Estimates, from a fitted model

Cr0.1Ni0.9O: ML-estimated band gap = 3.73 eV
If I recall correctly, LiCr0.96In0.04Te2 has an ML-estimated band gap of 0.40 eV.